At the ML-r²SCAN+rVV10 with HSE06 band edges level, an I4/mmm Ba2ZrO4 (001)/I-43m Ca4Al6O13 (100) junction shows a valence-band offset (film minus the substrate) of 1.27 eV.
At the ML-r²SCAN+rVV10 with HSE06 band edges level, a Pca21 PtGeSe (010)/P213 FeSi (100) junction shows a valence-band offset (film minus the substrate) of 0.14 eV.
At the ML-r²SCAN+rVV10 with HSE06 band edges level, Pmc21 InGaN2(100) [wurtzite (11-20)] on R3m InSe(0001) shows a valence-band offset (film minus the substrate) of 0.26 eV.
According to ML-r²SCAN+rVV10 with HSE06 band edges, a F-43m AlP (110)/Fd-3m C (110) junction, fit 2 has a valence-band offset (film minus the substrate) of -0.60 eV.